Estimates, from a fitted model

ML-estimated forbidden gap [electronvolts]
Cs2Ba6CdSe4S4 is 3.0
Li3TiBi2S8 is 1.1
Li2Te4CdSi is 1.9
Fe0.16Co0.84Sb2O4 is 2.2
Ca0.86Eu0.14ZrO3 is 3.9
SrCaHgSb2 is 0.49
MoSiSe3 (R-3, #148) is 1.2
Ce0.58In0.42N is 1.4
AgBTe2 is 2.1
neodymium sulfoiodide is 3.1
InCu0.95Ag0.05HgTe3 is 0.63
Al3AsTe3 is 1.8
Li0.3Zn0.5Ti1.7Ga0.5N3 is 1.9
Rb2Sn(PSe3)2 is 2.0
SnZr0.5Ti0.5Se3 is 0.74
KPrTe0.05Ge0.95Se4 is 2.2